Estimates for ideal, clean interfaces

When tetragonal Ir₃Si (001) on a trigonal CdAs₂O₆ (101̄0) substrate is calculated with estimated r2SCAN+rVV10 (remark: this method failed a lab check: work of separation), the interfacial work of separation is 2.47 J m⁻².